Estimated by a model fitted to DFT

ML-HSE06 gives a Fe–N defect pair (FeHf–NO) in monoclinic hafnia (remark: shallow levels aren't counted) a (+1/−1) CTL above the VBM of 2.25 eV.